orthorhombic SrMgO2(010) slab in Ccc2 | ML-DFT-r2SCAN | surface energy γ 1.1 J/m2
amorphous SbSe (atomic ratio Sb:Se = 39:61) | ML-r2SCAN+D3 (remark: a learned potential made the glass) | ΔEf -0.2 eV/atom
rhombohedral AlGaBrClO8 in R3m | ML-r2SCAN+rVV10 | static dielectric constant ε0 7
trigonal Ca2MgC3P2 in P-3m1 | ML-DFT-r2SCAN (remark: without LO-TO splitting) | highest-frequency Γ mode without LO–TO splitting 1448 cm-1